ML-r2SCAN+rVV10 predicts that monoclinic Tl₂Zn₂PtSe₄ (C2/c) (temperature: 300) has a mean lattice thermal conductivity with one isotope of each element at 300 K by the Boltzmann equation in r2SCAN of 0.56 W/(m K).
ML-r2SCAN predicts that Be₃Os deposited on a-HfO₂ (remark: a learned potential made the glass) has a unrelaxed work of separation of 3.60 J/m².
ML-r2SCAN predicts that rhombohedral Mg₂Zn₃Sn₂ (R-3m) has a shear modulus of 13.9 GPa.
ML-r2SCAN with HSE06's shift predicts that amorphous Bi₂₆Si₉.₈Hf₁.₉O₆₂.₃ (remark: a learned potential made the glass; this method failed a lab check) has a predicted Tauc gap of 3.61 eV.
ML-r2SCAN gives Vac_Ta⁰ in monoclinic YTaO₄ (P2/c) (Ta-rich limit) a formation energy of 15.04 eV.
ML-r2SCAN with HSE06 band edges predicts that the PtTe–AlAs (001) interface (remark: this method failed a lab check) has an electron barrier of 1.08 eV.
ML-BEEF-vdW, on RPBE's structures gives the (001) surface of YMnZn11 (C2/m) an adsorption energy of H by BEEF-vdW of -0.12 eV.
ML-r2SCAN with HSE06's shift gives amorphous Si75Cr18Sc7 oxynitride with 54% N (remark: a learned potential made the glass; this method failed a lab check) a predicted Tauc gap of 3.75 eV.
ML-r2SCAN predicts that orthorhombic CuNi₄Be₂Ga (Amm2) has a predicted band gap of 0.00 eV.
ML-r2SCAN gives SrNdAlGeO6 (C2/c) a bulk modulus of 189 GPa.
ML-r2SCAN with HSE06's shift gives amorphous GeTeSe (atomic ratio Ge:Te:Se = 29:43:28) (remark: a learned potential made the glass; this method failed a lab check) a predicted Tauc gap of 0.82 eV.
ML-r2SCAN with HSE06 band edges gives C_Sb in monoclinic Li₁₂Nb₁₂Bi₄Sb₃AsO₄₈ (Cm) (in the growth regime where the defect forms most readily) (remark: further charges may be stable) a formation energy with Fermi level in mid gap of 2.30 eV.
ML-r2SCAN gives Ni9CuZn2 (P4/mmm) a formation energy of -0.05 eV/atom.
ML-r2SCAN predicts that orthorhombic Al₂PbGe (Pbcm) has a formation energy of 0.10 eV/atom.
ML-r2SCAN with HSE06 band edges predicts that the ScIn₃–Si (110) interface (remark: this method failed a lab check) has an electron barrier of 0.41 eV.
ML-HSE06 gives Na2BaTc2O3(AsO4)2 (R32) a predicted band gap of 2.81 eV.
ML-r2SCAN+rVV10 predicts that amorphous Si₂₅.₁Zn₁₂.₄O₆₂.₅ (remark: a learned potential made the glass) has a density of 2.98 g/cm³.
ML-r2SCAN gives cubic AuP₂ (Pa-3) a phonon-limited resistivity at 300 K of 32.8 μΩ cm.
ML-r2SCAN gives Vac_Cu⁰ in monoclinic Cu₂MnAlSe₃S (C2/c) (Cu-rich limit) a formation energy of 0.70 eV.
ML-r2SCAN predicts that HoD3-type YH₃(10-10) surface has a surface energy of 1.12 J/m2.
ML-r2SCAN gives Al4Ga2SnO11 (Pc) a static dielectric constant of 11.1.
ML-r2SCAN+rVV10 with HSE06 band edges gives a Sb (0001) contact to ML ZrS₂ (remark: this method failed a lab check) an electron barrier of 0.25 eV.
ML-HSE06 gives kesterite-type Cu₂MgSnS₄ a predicted band gap of 1.52 eV.
ML-HSE06 predicts that interstitial N in C2H8BrN (C2/c) (remark: further charges may be stable) has a transition level above valence band (+1/0) of 1.89 eV.
ML-r2SCAN+rVV10 with HSE06 band edges predicts that Cd (0001) bonded to MgF₂ (101) has an electron barrier of 2.63 eV.
ML-r2SCAN+rVV10 predicts that Cu2CdGeS4 (I-4) has a mean lattice thermal conductivity with one isotope of each element at 300 K by the Boltzmann equation in r2SCAN of 4.4 W/(m K).
ML-r2SCAN+rVV10 gives trigonal Ti₂Hf₃W₄(10-12) surface (P-3m1) a work function of 4.14 eV.
ML-r2SCAN gives orthorhombic Zn₂Ga₈Al₃ (Cmmm) a shear modulus of 15.9 GPa.
ML-r2SCAN+rVV10 gives trigonal Mg₂HCl₃ (P-3m1) a hole mass of 2.73 m_e.
ML-r2SCAN+U predicts that triclinic Cu₂Si₂O₅ (P-1) has a formation energy of -2.18 eV/atom.
ML-r2SCAN+rVV10 with HSE06 band edges gives Fm-3m Xe(100) on F-43m InP(110), fit 2 a valence offset (film less substrate) of -2.87 eV.
ML-r2SCAN with HSE06 band edges predicts that the Pt₂Si–6H-SiC (0001) interface (remark: this method failed a lab check) has an electron barrier of 1.54 eV.